Estimates, from a fitted model

Columns: ML-estimated lattice constant a [nm]; ML-estimated formation enthalpy per atom [eV per atom]; ML-estimated melting point [K]; ML-estimated thermal conductivity λ [W/(m K)]
PrCr₆Ge₆ [No. 191]: 0.5214, -0.27, 1477, 3.04
PrRh₉Si₄ [No. 140]: 0.777, -0.8, 1913, 9.5
Ca₃₁Si₂₀ [No. 140]: 0.776, -0.57, 1497, 2.14
MgSc₃N [No. 221]: 0.4466, -1.0, 1778, 4.88
LaGaZn₂O₅ [No. 194]: 0.3965, -2.5, 1840, 4.58
PrZrCo₄ [No. 191]: 0.5690, -0.26, 1525, 13.5
Hg0.97V0.03Te [F-43m]: 0.692, -0.16, 873, 1.19
Al₀.₈₅Zn₀.₁₅ [No. 225]: 0.5665, -0.03, 827, 129